A fitted model's guesses for real and hypothetical materials.

Within ML-r2SCAN+rVV10, glassy GeSbSe (atomic ratio Ge:Sb:Se = 27:41:32) (remark: a learned potential made the glass) is found to have an E_form of 0.0 eV/atom. Within ML-r2SCAN with hybrid band edges, a WSe2 monolayer channel with an amorphous Ti0.6Nb0.4O2.2 dielectric (remark: a learned potential made the glass; this method failed a lab check) is found to have an electron barrier height of -0.4 eV. Gd3Y5O12 in R-3, rhombohedral was studied in ML-HSE06, where its electronic dielectric constant equals 3.6. Ca4NpTa3N3O10 in P-1, triclinic was studied in ML-HSE06, where its estimated electronic band gap equals 3.0 eV. GdEu3O6 in Cmc2_1, orthorhombic was studied in ML-r2SCAN, where its hole effective mass m_p* equals 4 m0. ScP on c-BN(001) was studied in ML-r2SCAN with HSE06 band edges (remark: this method failed a lab check), where its n-type Schottky barrier equals 3.5 eV. Within ML-r2SCAN+rVV10 with HSE06 band edges, a fluorine atom occupying a selenium lattice site in SiSeO in Cmmm, orthorhombic (remark: further charges may be stable) is found to have an acceptor ionization energy (-/0) of 2.7 eV. Within ML-HSE06, Ba9Pa6Cd3TeO29 in P-3m1, trigonal is found to have an estimated electronic band gap of 2.9 eV. glassy ScBN (atomic ratio Sc:B:N = 24:18:58) was studied in ML-r2SCAN (remark: a learned potential made the glass; the modulus is about 15% above a fully relaxed glass's), where its elastic modulus equals 137 GPa. CsRb2Mg3Sb3 in P6_3/mmc, hexagonal was studied in ML-HSE06, where its estimated electronic band gap equals 1.5 eV. Within ML-HSE06, a carbon atom occupying a nitrogen lattice site in ThNBr in P4/nmm, tetragonal (remark: further charges may be stable) is found to have a (0/+) defect level above the top of the valence band of 1.1 eV. glassy Si–Al–O–N (35.8 at.% Si, 1.1 at.% Al, 42.9 at.% O and 20.2 at.% N) was studied in ML-r2SCAN with HSE06's shift (remark: a learned potential made the glass; this method failed a lab check), where its estimated Tauc gap equals 5.5 eV. Na2MgTi2S6 in C2/c, monoclinic was studied in ML-r2SCAN, where its formation energy equals -1.6 eV/atom. Within ML-r2SCAN with HSE06 band edges, a lead interstitial in CsPbVSe4 in P2_12_12_1, orthorhombic (under the most favorable growth conditions for the defect) (remark: further charges may be stable) is found to have a defect formation energy at mid-gap of 1.2 eV. BaBrF in Pnma, orthorhombic was studied in ML-HSE06, where its estimated electronic band gap equals 6.3 eV. Within ML-r2SCAN+rVV10, Na2Pb3Br8 in R3m (at 300 K) is found to have an isotopically pure lattice thermal conductivity of 0.5 W/m-K.